Wherever a method is named below, the value is a machine-learned estimate of what it would give, not a calculation or measurement. Some random noise has been added.

According to ML-r2SCAN, the interfacial work of separation for the Ag(111)/α-MoB-type MoB(112) boundary decorated with S at a coverage of 0.62 ML (remark: not checked against measurements) equals 0.4 J/m2.
For the CuAu(101)/Cu2O(111) (cuprite structure) junction incorporating H at an areal density of 4.3 nm^-2 (remark: this method failed a lab check: a work of adhesion's change between two substrates), ML-r2SCAN+rVV10 gives the relaxed work of separation as 1.47 J/m².
The value we adopt for the ML-HSE06 pair stabilization energy (energy saved by combining two neutral defects into a neutral complex) of the nearest-neighbour configuration of one N atom in place of a host Si atom and a single Mo interstitial in silicon is about 1.9 eV.
[ML-r2SCAN+rVV10] The relaxed work of adhesion for an interface holding 5.2e14 Cl atoms per square centimetre between Fe(110) and α-MoB-type MoB(112) (remark: this method has passed no lab check, and failed one on pairs that react) is about 0.9 J/m2.
For reference, the ML-HSE06 pairing energy (isolated neutral defects minus neutral pair, positive if bound) for the Cr_Ge substitutional defect and an interstitial vanadium atom in adjacent positions in the germanium lattice is 3.0 eV.
In the case of a layer of Al(111) on a substrate of Hf-ended HfB2(0001) (aluminium diboride structure) with 10.1 O atoms per square nanometre sandwiched between them (remark: not checked against measurements), the work of separation (relaxed, with the impurity staying on whichever surface gives the lower energy) from ML-r2SCAN is about 0.7 J/m².
If you need the defect-defect binding energy for Be at a site normally held by Ge with the Ba_Ge substitutional defect as its nearest neighbour in Ge (remark: all defects neutral), ML-HSE06 gives 1.3 eV.
For a single MgBe2V defect in Ge, the total complex binding energy (summed formation energies of the neutral constituents minus that of the neutral cluster) at the ML-HSE06 level of theory is 2.4 eV.
The table lists the ML-HSE06 pair binding energy (neutral charge states, negative if unbound) for the first-neighbour pair formed by the N_P substitutional defect and one Cu atom in an interstitial position in zinc-blende InP as about 0.5 eV.
The work of separation obtained with ML-r2SCAN for the W(110)/Pd2Si(0001) (Fe2P structure) boundary decorated with 0.18 ML of O (remark: not checked against measurements) is 2.7 J/m².
